Formula & Symmetry & System & Theory & Remark & Result \\
\hline
amorphous La54Hf46 oxynitride with 15% N & - & - & ML-r2SCAN & a learned potential made the glass & static relative permittivity 23.6 \\
BaSr3Ga4Ge2O14 & P21, No. 4 & neutral gallium vacancy (VGa), at the Ga-rich extreme & ML-r2SCAN & - & formation energy 8.57 eV \\
PdSn4 on 4H-SiC(0001) & - & - & ML-r2SCAN & - & interface energy E_int 1.56 J m⁻² \\
interface of InAsP (P fraction 0.375) with Zn0.3125Mg0.6875S0.0625Se0.9375, strained to InP (001) & - & - & ML-HSE06 with spin–orbit coupling & this method failed a lab check & conduction band offset ΔEc (positive if lower in InAs0.625P0.375) 0.90 eV \\
(102) Li3Se4 surface & P1, No. 1 & - & ML-r2SCAN+rVV10 & - & specific surface energy 0.33 J m⁻² \\
Li2Ca15Mg10Ag3 & P4/mmm & - & ML-r2SCAN & - & modulus of elasticity in shear 13.7 GPa \\
Pt(001) coating on Y2Si2O7(111) & - & - & ML-r2SCAN+rVV10 with HSE06 band edges & - & n-type Schottky barrier 3.26 eV \\
Mo(110) on CaF2(111) (fluorite structure) & - & - & ML-r2SCAN+rVV10 with HSE06 band edges & - & n-type Schottky barrier 3.23 eV \\
PO2F & Fmm2, No. 42 & - & ML-r2SCAN+rVV10 & - & modulus of elasticity in shear 11.9 GPa \\
(1-10) ordered HgAs0.6P1.4 surface & P-1, No. 2 & - & ML-r2SCAN+rVV10 & - & specific surface energy 0.47 J m⁻² \\
HfHgV2O8 & I-4m2, No. 119 & - & ML-r2SCAN & - & modulus of elasticity in shear 45.3 GPa \\
(110) Mg6Bi2AsN surface & Fm-3m, No. 225 & from the bulk band edges & ML-HSE06 & - & IP 3.92 eV \\
La3Sc3TeW2O18 & P43212 & - & ML-r2SCAN & - & total (electronic + ionic) dielectric constant 18.5 \\
amorphous Si91Mg7Y2 oxide & - & - & ML-HSE06 & a learned potential made the glass & estimated E_gap (incl. tail states) 6.00 eV \\
amorphous Al48Hf38Si7La7 oxide & - & - & ML-r2SCAN+rVV10 & a learned potential made the glass & mass density (ρ) 6.11 g cm⁻³ \\
(102) Ru3Sn surface & P4/mmm, No. 123 & - & ML-r2SCAN & - & H2O adsorption energy using the regularized-restored SCAN (r²SCAN) functional -0.47 eV \\
MoSi2(110)/Sr3SnO(110) junction & - & - & ML-r2SCAN+rVV10 & this method failed a lab check & ideal work of separation (W_sep) 1.14 J m⁻² \\
Bi2CaAlO6 & P21/c & - & ML-r2SCAN & - & plasma energy ħω_p 1.34 eV \\
amorphous Hf60Ti21Y19 oxide & - & - & ML-r2SCAN with HSE06's shift & a learned potential made the glass; this method failed a lab check & estimated Tauc-plot optical bandgap 4.39 eV \\
interface of AlGaAs (Al fraction 0.375) with MgSe, strained to InP (001) & - & - & ML-HSE06 with spin–orbit coupling & this method failed a lab check & valence band offset ΔEv (positive if lower in MgSe) 1.85 eV \\
SrNd3Ru4O12 & Pm & neutral O vacancy, O-rich & ML-r2SCAN & - & formation energy 4.18 eV \\
BaAu2SnSeS3 & P1, No. 1 & arsenic-on-selenium substitution (AsSe), in the growth environment that most promotes this defect & ML-r2SCAN+rVV10 with HSE06 band edges & further charges may be stable & defect formation energy at mid-gap 1.05 eV \\
orthorhombic As2O5 & - & nitrogen-on-oxygen substitution (NO) & ML-r2SCAN with HSE06 band edges & further charges may be stable & transition level ε(0/+) measured from the VBM 0.61 eV \\
CsAg3S2 & C2/m, No. 12 & - & ML-r2SCAN+D4 & - & estimated E_gap 0.71 eV \\
SMgSe & P21/c & (100) surface & ML-r2SCAN & - & IP 5.83 eV \\
LaBiCu2O2Se2 & P4mm, No. 99 & nitrogen-on-selenium substitution (NSe) & ML-HSE06 & further charges may be stable & transition level ε(-/0) measured from the VBM 0.35 eV \\
(010) BaCa7Th4W4O24 surface & P21/c, No. 14 & from the bulk band edges & ML-HSE06 & - & IP 3.43 eV \\
TmSc(BO3)2 & R-3, No. 148 & - & ML-HSE06 & 4f levels left out & estimated E_gap 6.67 eV \\
(0001) Ba2FeCrO5 surface & P-6m2, No. 187 & - & ML-r2SCAN & - & specific surface energy 1.05 J m⁻² \\
(0001) Ti3N2H2 surface & R-3m, No. 166 & - & ML-r2SCAN & - & WF 3.71 eV \\
BaF2(111) covered by VTc(110) & - & - & ML-r2SCAN+rVV10 with HSE06 band edges & this method failed a lab check & n-type Schottky barrier 2.40 eV \\
Cu6Ni2BiP2PdS12 & P21/m, No. 11 & - & ML-r2SCAN+rVV10 & - & mean κ_lat at 300 K with no phonon–isotope scattering (r2SCAN phonon BTE) 1.37 W/m-K \\